Predictions of a model fitted to DFT for known or invented materials:

V₃Sn₈PI₃BrO₁₆ (P4̄2m); ML-r2SCAN; static relative permittivity 16.8
Y₆Al₄SnSe₁₃S₃ (P1̄); ML-r2SCAN (remark: without LO-TO splitting); ω_max(Γ) 442 1/cm
Mg₃AsN (Ibca); ML-r2SCAN; heat of formation -0.85 eV atom⁻¹
PbI₂ monolayer on a Tl(0001) electrode; ML-r2SCAN+rVV10; ideal work of separation (unrelaxed) 0.27 J/m²